Task: estimate the ML-r2SCAN+rVV10 result for Fm-3m Pt(111) on Pm-3m ErAlO3(100), fit 2 (remark: this method failed a lab check).
Answer: interface separation energy 1.71 J/m2

Task: estimate the ML-r2SCAN meta-GGA result for Rb$_2$ZrF$_6$ (rubidium hexafluorozirconate) in No. 164.
Answer: static dielectric constant κ 7.8